Estimates for ideal, clean interfaces

ML-r²SCAN+rVV10 run on NaYS2(10-14)/ScF3(100) interface finished: ideal work of separation (W_sep) = 0.87 J m⁻²
ML-r²SCAN+rVV10 run on Y(0001) on ReB2(10−10) (remark: this method has passed no lab check, and failed one on pairs that react) finished: separation work = 4.01 J m⁻²
ML-r²SCAN+rVV10 run on Fm-3m Co(110) on I4/mcm Ta5Si3(110) finished: ideal work of separation (W_sep) = 5.11 J m⁻²
ML-r²SCAN+rVV10 run on Pt2Si(112)/AgAlO2(10-10) interface (remark: this method failed a lab check: work of separation) finished: ideal work of separation (W_sep) = 1.12 J m⁻²
ML-r²SCAN+rVV10 run on YCu5(10-10)/PdTe(10-11) interface finished: ideal work of separation (W_sep) = 2.4 J m⁻²
ML-r²SCAN+rVV10 run on I4mm BaSrTi2O6(100) [perovskite (110)] on Immm Na2PtO2(001) finished: ideal work of separation (W_sep) = 1 J m⁻²
ML-r²SCAN+rVV10 run on SrSn2As2(0001)/BaF2(110) interface (remark: this method failed a lab check: work of separation) finished: ideal work of separation (W_sep) = 0.2 J m⁻²
ML-r²SCAN+rVV10 run on W(110) on MoO2(−101) (remark: this method has passed no lab check, and failed one on pairs that react) finished: separation work = 3.24 J m⁻²